Estimates, from a fitted model

Columns: ML-estimated thermal conductivity k [W/(m K)]; ML-estimated energy of formation [eV/atom]
K2Si6Te13 = 0.96 -0.35
Ca0.8Sr0.2F2 = 4.26 -4.24
GdAgTe2 = 0.88 -1.04
HfSiS4 (space group I41/amd) = 3.25 -1.31
AlBiSe3 = 0.72 -0.65
Ca4GeCO4 = 2.44 -2.38
Tm5Y3O12 = 6.7 -3.94
Sr2Pd2Sn = 11.9 -0.76
rhombohedral Dy0.04Sc0.96BO3 (space group R-3c, #167) = 16.4 -3.37
Sb1.98Bi0.02PbO6 = 4.54 -1.57
cubic BiKTe2 (space group Fm-3m, #225) = 0.74 -0.60
tetragonal Fe1.08Te0.5Se0.5 (space group P4/nmm, #129) = 3.64 -0.25
EuKSe2 = 1.95 -1.81
Ca1.004Mg0.982Fe0.011V0.0027Co0.0003C2O6 = 5.8 -2.38
Cd0.59Zn0.41Te = 2.38 -0.53
Zr0.91Mn0.09 = 7.4 -0.06
Cd2Au4Gd = 22.0 -0.47
CeSSbTe2 = 0.50 -1.07
Na6SO6 = 2.25 -1.94
GeTe3Rh = 1.97 -0.29
Ag2MgGeS4 = 0.66 -0.66
Ba6Ge5PbS17 = 0.70 -1.36
rhombohedral Ca1.008Ni0.984Fe0.005Mn0.003C2O4.8Pt1.2 (space group R-3, #148) = 4.11 -1.54
Si3N3.71O0.209Sb0.011 = 32.9 -1.32
Ca3GaSb3 = 1.48 -0.92
Cu3NbS2.75Se1.25 = 2.88 -0.68
tetragonal BiMnSeO (space group P4/nmm, #129) = 1.72 -1.00
ZnO0.99S0.01 = 30.1 -1.82
MoZrNa2O6 = 2.50 -2.61
Zr2CaK5F15 = 1.42 -3.70
FeKTe2O8 = 3.21 -1.43
SiAsSe = 3.35 -0.38